Formula	Space group	Case	Theory	Remark	Result
HfO$_6$Sn$_2$	Pba2	-	ML-r²SCAN	-	electronic part of the relative permittivity at the r²SCAN level 4.2
F$_2$O$_3$Si$_2$	P321	-	ML-r²SCAN	-	shear modulus 16 GPa
Ac$_2$CrNiO$_8$V	C2/m	-	ML-HSE06	-	optical permittivity ε$_{opt}$ 5.3
Fe$_2$Rh	I4/mmm	-	ML-r²SCAN	-	plasma frequency 5.7 eV
Au$_2$PtY$_8$ (201) surface	C2/m	-	ML-r²SCAN	-	work function φ 3.0 eV
HgMgS (Hg fraction 0.625)/AlAsSb (Sb fraction 0.0625) heterojunction, pseudomorphic on GaAs(110)	-	-	ML-HSE06 + SOC	this method failed a lab check	CBM of the second layer relative to the first layer 1.0 eV
Fm-3m LiF(100) on P42/mmc PtS(001), fit 2	-	-	ML-r2SCAN+rVV10 with HSE06 band edges	-	VBM of the film relative to the substrate -3.2 eV
Y2Se3	P21/m	(103) surface	ML-r²SCAN	-	surface energy γ 0.5 J m-2
Cu$_2$S$_4$SnZn	I$\bar{4}$2m	missing Cu atom	ML-DD-RSH-CAM	further charges may be stable	(0/-) level relative to the valence band maximum 0.1 eV
HgMo3S6	P6322	-	ML-r²SCAN	-	formation energy from the elements -0.8 eV per atom
Au$_3$Hf$_2$Sr$_2$	C2/m	-	ML-r²SCAN	-	plasma frequency 2.5 eV
a-Sr$_{0.59}$Y$_{0.41}$O$_{1.205}$	-	-	ML-r²SCAN	a learned potential made the glass	static dielectric constant ε$_0$ 15
Ia-3 Lu2O3(100) on P-4m2 CdZnTe2(100) [zincblende (110)]	-	-	ML-r2SCAN+rVV10 with HSE06 band edges	-	VBM of the film relative to the substrate -2.2 eV
NbSi3C2	P-31m	(10-10) surface	ML-RPBE	-	*OH adsorption energy ΔE from RPBE -1.0 eV
Ca$_7$Te$_8$Zn	F$\bar{4}$3m	missing Ca atom, at the chemical potential limit most favorable to the defect	ML-r2SCAN+rVV10 with HSE06 band edges	further charges may be stable	defect formation energy E^f for a mid-gap Fermi level 1.6 eV
3C-Ag(110)/tetragonal AcOBr(001) interface	-	-	ML-r2SCAN+rVV10 with HSE06 band edges	this method failed a lab check	n-type barrier height 1.4 eV
a-ZrO$_2$/ML WS$_2$ interface	-	-	ML-r2SCAN with hybrid band edges	a learned potential made the glass; this method failed a lab check	conduction-edge offset (insulator relative to the semiconductor) 1.4 eV
B$_2$O$_3$(01$\bar{1}$1) with a Cr(110) overlayer	-	-	ML-r2SCAN+rVV10 with HSE06 band edges	-	n-type barrier height 3.2 eV
Be$_3$HgTe$_6$Zn$_2$	Pmc2$_1$	Al at the Zn position	ML-r2SCAN with HSE06 band edges	further charges may be stable	(+/0) level relative to the valence band maximum 1.9 eV
a-SiO$_2$/a-HfO$_2$ interface with P–Sc oxide interlayer (cation ratio 50:50, total cation dose 10.9×10¹⁴ cm⁻²)	-	-	ML-r²SCAN	a learned potential made the glass; this method failed a lab check; the HfO2 is largely crystalline	threshold-voltage change (ΔV$_{TH}$) -0.28 V
face-centered cubic Pd(100)/tetragonal InGaSb$_2$(001) [zincblende (100)] interface	-	-	ML-r2SCAN+rVV10 with HSE06 band edges	this method failed a lab check	n-type barrier height 0.1 eV
MgO$_4$Y$_2$	Cmcm	-	ML-r²SCAN	-	optical permittivity ε$_{opt}$ 3.8
monolayer BiOBr on Ti(0001)	-	-	ML-r2SCAN+rVV10	-	rigid work of separation 2.5 J m-2
BiLaPt	P6$_3$mc	-	ML-HSE06	-	predicted energy band gap 0.0 eV